To the reader: each result here is what a machine-learned model estimates the named functional would give, not a calculation or measurement. Some random noise has been added.

The ML-predicted HSE06 data give the neutral complex binding energy for the nearest-neighbour configuration of one Nb atom in an interstitial position and Li at a site normally held by Ge in SiGe, ordered as zinc blende (the real alloy is random) as 2.1 eV.
With the ML-predicted HSE06 functional, the interstitial binding energy (relative to the existing neutral cluster and a distant neutral interstitial, positive if bound) for a vacancy whose nearest neighbours include one Se in Si (Fd-3m) after capturing interstitial N works out to about 3.9 eV.
ML-predicted HSE06 puts the pairing energy (isolated neutral defects minus neutral pair, positive if bound) for a pair of adjacent defects in SiGe, ordered as zinc blende (the real alloy is random) comprising Sc substituting for Si and a single Pd atom replacing Ge at 1.82 eV.
In this work, the association energy (energy released on pairing, with all species neutral) for O at an interstitial site as a nearest neighbour of Ca on the Ge sublattice in SiGe, ordered as zinc blende (the real alloy is random) at the ML-predicted HSE06 level is 2.1 eV.
Next is the first-neighbour pair formed by the Re-on-Si substitution and the As-on-Si substitution in SiGe, ordered as zinc blende (the real alloy is random) (remark: all defects neutral), where ML-predicted HSE06 puts the binding energy at 1.0 eV.
For reference, the ML-predicted HSE06 binding energy (drop in energy from two distant neutral defects to one neutral pair) for interstitial C directly beside a single Au atom replacing Si in Si (Fd-3m) is 0.39 eV.
The short answer is that the ML-predicted HSE06 capture energy (drop in energy on adding one neutral interstitial to the neutral cluster) for a vacancy whose nearest neighbours include four Sn in germanium after capturing interstitial vanadium is 2.61 eV.
